According to ML-r²SCAN+rVV10, wurtz-stannite Cu2MgSiS4(010)/cubic ZnFe2O4(110) (remark: this method failed a lab check) has a work of separation of 0.87 J/m^2. At the ML-r²SCAN+rVV10 level, hexagonal Ta4AlC3(0001)/rhombohedral RbLaSe2(10-14) (remark: this method failed a lab check) shows a work of separation of 1.30 J/m^2. According to ML-r²SCAN+rVV10, hexagonal Cr2AlC(0001)/CsCl-type LiTl(111) (remark: this method failed a lab check) has a work of separation of 2.58 J/m^2. According to ML-r²SCAN+rVV10, cubic GaAs(110)/tetragonal CaO2(001) (remark: this method failed a lab check) has a work of separation of 0.60 J/m^2. According to ML-r²SCAN+rVV10, orthorhombic PdSi(011)/orthorhombic Na3AgO2(110) (remark: this method failed a lab check) has a work of separation of 2.03 J/m^2. At the ML-r²SCAN+rVV10 level, P21/c Bi2O3(010) on I4/m Hf5Te4(110) (remark: this method failed a lab check) shows a work of separation of 1.14 J/m^2. According to ML-r²SCAN+rVV10, monoclinic LuNbO4(010)/trigonal CaCd2P2(0001) (remark: this method failed a lab check) has a work of separation of 0.54 J/m^2. According to ML-r²SCAN+rVV10, P42/mnm ZnF2(110) on Fm-3m MgO(100), fit 2 (remark: this method failed a lab check) has a work of separation of 0.71 J/m^2. At the ML-r²SCAN+rVV10 level, tetragonal Sr3Ti2O7(001)/tetragonal Pr2O2Te(103) (remark: this method failed a lab check) shows a work of separation of 1.00 J/m^2. At the ML-r²SCAN+rVV10 level, body-centered tetragonal In(101)/rhombohedral ZnPtF6(01-12) (remark: this method failed a lab check) shows a work of separation of 1.05 J/m^2. According to ML-r²SCAN+rVV10, rock-salt NdS(100)/cubic ZnS(111)B, fit 3 (remark: this method failed a lab check) has a work of separation of 1.28 J/m^2. According to ML-r²SCAN+rVV10, monoclinic CuAl(001)/orthorhombic Zn2SnO4(001) [spinel (100)] (remark: this method failed a lab check) has a work of separation of 2.30 J/m^2. According to ML-r²SCAN+rVV10, orthorhombic V2MoO8(010)/rhombohedral LaAlO3(10-14) (remark: this method failed a lab check) has a work of separation of 2.23 J/m^2. According to ML-r²SCAN+rVV10, B2 VTc(100)/orthorhombic PdGe(011) (remark: this method failed a lab check) has a work of separation of 3.72 J/m^2. At the ML-r²SCAN+rVV10 level, body-centered tetragonal In(110)/tetragonal YSi2(001) (remark: this method failed a lab check) shows a work of separation of 1.23 J/m^2. At the ML-r²SCAN+rVV10 level, hexagonal Si3N4(0001)/tetragonal PtS(101) (remark: this method failed a lab check) shows a work of separation of 1.93 J/m^2.